Estimated by a model fitted to DFT

SiC (space group F-43m), As_Si–V_Si complex, q = +2, 3C
functional: ML-HSE06
kinetic barrier to long-range diffusion: 6.9 eV

monoclinic HfO2 (space group P21/c), complex of a Se_O substitution and W substituting for Hf
functional: ML-HSE06
binding energy of the pair in charge state +1: 0.54 eV